Estimates from a network trained on simulations for possibly hypothetical materials:

Calculations on the junction between Ge and AlSb grown on Ge(110) with ML-HSE06 + SOC (remark: this method failed a lab check) yield a CBO (AlSb relative to Ge) of -0.26 eV.
With ML-r2SCAN+rVV10, we obtain for P63mc InN(11-20)/Ia-3 Gd2O3(110) (remark: this method failed a lab check) a work of separation per unit area of 1.34 J/m^2.